Estimated by a model fitted to DFT

Calculations on B2 PrMg(110) deposited on cubic Fe(110) with ML-predicted r2SCAN+rVV10 yield a work of interfacial separation of 3 J/m^2. With ML-predicted r2SCAN+rVV10, we obtain for hexagonal Ti(10-11) deposited on tetragonal AgGaSe2(103) (remark: this method failed a lab check: work of separation) a work of interfacial separation of 3 J/m^2. With ML-predicted r2SCAN+rVV10, we obtain for pyrite-type PdAs2(110) deposited on hexagonal Zr(0001) a work of interfacial separation of 3.4 J/m^2. With ML-predicted r2SCAN+rVV10, we obtain for hexagonal Be(0001) deposited on tetragonal Ba2OTe(001) (remark: this method failed a lab check: work of separation) a work of interfacial separation of 0.6 J/m^2. Calculations on cubic Ti2C(100) deposited on tetragonal SmSF(001) with ML-predicted r2SCAN+rVV10 (remark: this method failed a lab check: work of separation) yield a work of interfacial separation of 1.9 J/m^2. With ML-predicted r2SCAN+rVV10, we obtain for trigonal Ni2In3(0001) deposited on rhombohedral YOF(0001) (remark: this method failed a lab check: work of separation) a work of interfacial separation of 0.3 J/m^2. With ML-predicted r2SCAN+rVV10, we obtain for hexagonal LaCu2(10-11) deposited on cubic BaNbO3(100) a work of interfacial separation of 2 J/m^2. Calculations on cubic CoAl(100) deposited on β-W(100) with ML-predicted r2SCAN+rVV10 yield a work of interfacial separation of 6.2 J/m^2.